The numbers that follow are not calculations or measurements: all are machine-learned estimates of what the specified method would give. Some random noise has been added.

In the estimated r2SCAN description of the Rh(001)/zircon-type ZrSiO4(101) interface after the addition of S at an areal density of 4.2 nm^-2 (remark: not checked against measurements), the work of separation after relaxation is about 0.40 J/m².
The estimated r2SCAN functional places the relaxed work of separation for CuPd(110) on SiO2(111) (α-cristobalite structure) with N at 5.7 atoms per nm² trapped beneath the film (remark: not checked against measurements) at about 0.4 J/m².
Our estimated r2SCAN+rVV10 estimate of the film-substrate work of separation (including relaxation, with the impurity remaining on the surface where it is more stable) for Sn(100) on Ga-ended 211 MAX-type Ti2GaC(0001) with 4.1 O atoms per square nanometre where the two meet (remark: this method has passed no lab check, and failed one on pairs that react) is 1.1 J/m².
What does estimated r2SCAN give for the work of adhesion (energy per area to part the interface into relaxed surfaces, leaving the impurity where the energy is lower) of Mo(110) on FeSi-type CoSi(110) with an amount of H equivalent to 0.83 ML between them (remark: not checked against measurements)? about 1.6 J/m².
In the case of the Cu(111)/β-YF3-type YF3(010) boundary decorated with F at an areal density of 12.7 nm^-2 (remark: this method failed a lab check: a work of adhesion's change between two substrates), the relaxed interfacial work of separation from estimated r2SCAN+rVV10 is about 0.3 J/m².
According to estimated r2SCAN+rVV10, the work of separation (relaxed, with the impurity staying on whichever surface gives the lower energy) for the Ce(001)/anti-CdI2-type Ta2C(01-12) stack with 6.2e14 atoms/cm² of S between the layers (remark: this method has passed no lab check, and failed one on pairs that react) equals 2.8 J/m².
The estimated r2SCAN relaxed work of separation for a layer of Pd(001) on a substrate of Si3N4(0001) (β-silicon nitride structure) with C at a dose of 2.7e14 cm^-2 sandwiched between them (remark: not checked against measurements) is 1.5 J/m².
We consider Nb(110) on lithium niobate-type LiTaO3(10-10) with S at 9.9 atoms per nm² between them (remark: this method failed a lab check: a work of adhesion's change between two substrates), for which the estimated r2SCAN+rVV10 work of adhesion (energy per area to part the interface into relaxed surfaces, leaving the impurity where the energy is lower) is about 0.4 J/m2.
